Estimated by a model fitted to DFT

Task: estimate the estimated HSE06 result for a Sn_Ti substitution paired with a K interstitial in anatase TiO2.
Answer: binding energy (attraction positive) for Sn_Ti(0) + K_i(+1) → Sn_Ti–K_i(+1) 0.03 eV

Q: What does surrogate HSE06 give for Fe on In's site next to Y on In's site in bixbyite In2O3 (space group Ia-3)?
A: The stabilization energy of the pair in Fe_In(+1) + Y_In(0) → Fe_In–Y_In(+1) is 0.13 eV.

Q: What does ML-estimated HSE06 give for a nearest-neighbor pair of an extra, interstitial H atom and Zn in place of one Sr atom in antiferrodistortive SrTiO3?
A: The binding energy (positive if they attract) (Zn_Sr(-2) + H_i(+1) → Zn_Sr–H_i(-1)) is 0.57 eV.

Task: estimate the ML-HSE result for a pair made of substitutional Na on the Cu site and vanadium at an interstitial site in cuprite (Cu2O).
Answer: binding energy (Na_{Cu}^0 + vanadium_{i}^1+ -> (Na_{Cu}-vanadium_{i})^1+, > 0 is attractive) 0.27 eV

Q: What does ML-HSE06 give for the 1NN complex of the N-on-O substitution with substitutional Sc on the Ga site in β-Ga2O3?
A: The binding energy (positive if they attract) (between neutral defects) is -0.35 eV.

Task: estimate the ML-HSE06 result for beryllium in place of one aluminum atom paired with tin at a lanthanum site in rhombohedral LaAlO3 (space group R-3c).
Answer: equilibrium binding energy at the conduction band's bottom 0.04 eV

Task: estimate the estimated HSE06 result for a Be atom at an interstitial site paired with a N interstitial in wurtzite GaN.
Answer: binding energy (positive if they attract) (Be_i(+2) + N_i(-1) → Be_i–N_i(+1)) 2.66 eV

Q: What does ML-HSE06 give for substitutional C on the As site directly beside interstitial Be in zinc-blende GaAs (space group F-43m)?
A: The charge-neutral pair binding energy is 1.82 eV.